Surrogate-model predictions

the tetragonal ditantalum boride (101)/hexagonal Pt2Si3(10-10) interface was studied in ML-estimated r2SCAN+rVV10, where its interface separation energy equals 4.2 J m⁻².